Estimates for ideal, clean interfaces

Ca₂AsI(101̄4) covered by Pd₃Sn(100) was studied in ML-estimated r2SCAN+rVV10 (remark: this method failed a lab check: work of separation), where its work of separation W_sep equals 1.7 J m⁻².